Estimated by a model fitted to DFT

Task: estimate the ML-hybrid DFT (HSE06) result for an interstitial Mn atom next to an interstitial vanadium atom in diamond-cubic Ge [Fd-3m, no. 227].
Answer: binding energy (positive if they attract) (Mn_i(+1) + vanadium_i(+1) → Mn_i–vanadium_i(+2)) 0.67 eV

Task: estimate the estimated HSE06 result for a defect pair of C-site vanadium and C-site Pd in 4H-SiC [P63mc, #186].
Answer: binding energy (positive if they attract) (between neutral defects) 1.12 eV

Q: What does estimated HSE06 give for the S_O substitutional defect with the Si_O substitutional defect as its nearest neighbour in HfO2 [Pca21]?
A: The binding energy of the complex formed via S_O(0) + Si_O(+6) → S_O–Si_O(+6) is 1.37 eV.

Task: estimate the ML-HSE06 result for the 1NN complex of one Mn atom in place of a host Mg atom with the V_Mg defect in rock-salt MgO.
Answer: neutral binding energy 4.13 eV

Q: What does ML-HSE06 give for C on O's site next to interstitial Co in Hf0.5Zr0.5O2 in hafnia's polar orthorhombic form, with Hf and Zr in alternate (001) planes?
A: The charge-conserving binding energy for C_O(-2) + Co_i(+1) → C_O–Co_i(-1) is 1.13 eV.

Q: What does estimated HSE06 give for C on O's site next to Si on Y's site in C-type Y2O3?
A: The reaction energy gain for C_O(-2) + Si_Y(+1) → C_O–Si_Y(-1) is 2.29 eV.

Q: What does estimated HSE06 give for Li on Al's site next to interstitial O in α-Al2O3?
A: The binding energy of the -4 complex is -0.89 eV.

Task: estimate the ML-HSE06 result for the Hf_Ga-In_Ga complex in wurtzite GaN.
Answer: binding energy with pair and constituents neutral 0.02 eV

Q: What does estimated HSE06 give for the C_i-N_i pair in α-quartz SiO2?
A: The binding energy of the pair in charge state +1 is 3.98 eV.

Task: estimate the ML-predicted HSE06 result for Na on the Zn sublattice next to Sn substituting for Ga in InGaZnO4 [P2/m] (an ordered alloy).
Answer: fixed-charge binding energy for Na_Zn(-1) + Sn_Ga(+1) → Na_Zn–Sn_Ga(0) 0.41 eV

Task: estimate the ML-estimated HSE06 result for a Se_O substitution paired with a Li_i interstitial in quartz-type GeO2.
Answer: binding energy of the pair in charge state +2 -0.48 eV

Task: estimate the ML-HSE06 result for C substituting for P next to a vacancy on the P sublattice in zinc-blende GaP.
Answer: binding energy (positive if they attract) (C_P(-1) + v_P(+1) → C_P–v_P(0)) 0.56 eV

Q: What does estimated HSE06 give for Zr at a site normally held by Ga with Sn substituting for Ga as its nearest neighbour in zinc-blende GaAs?
A: The binding energy (positive if they attract) (Sn_Ga(+1) + Zr_Ga(+1) → Sn_Ga–Zr_Ga(+2)) is -0.27 eV.

Task: estimate the ML-predicted HSE06 result for substitutional C on the Ga site in the first coordination shell of one Be atom in place of a host Ga atom in monoclinic Ga2O3.
Answer: defect-pair binding energy for Be_Ga(+1) + C_Ga(+1) → Be_Ga–C_Ga(+2) 0.69 eV

Q: What does surrogate HSE06 give for the C interstitial paired with the S-on-O substitution at nearest-neighbour distance in Si2N2O [Cmc21]?
A: The stabilization energy of the pair in S_O(0) + C_i(0) → S_O–C_i(0) is 0.72 eV.

Q: What does estimated HSE06 give for the Ni_La-Se_O complex in rhombohedral perovskite LaAlO3?
A: The binding energy (positive if they attract) (Fermi level at the conduction band's bottom) is 1.24 eV.